1. bcc V, dilute Ge solute: ML-r²SCAN heat of solution from its element -1.35 eV
2. fcc Rh, dilute Si solute: ML-r²SCAN heat of solution from its element -1.57 eV
3. Au in Fm-3m, dilute Ag solute: ML-r²SCAN heat of solution from its element -0.20 eV
4. Pt in P6/mmm, no. 191, dilute Ir solute: ML-r²SCAN heat of solution from its element 0.12 eV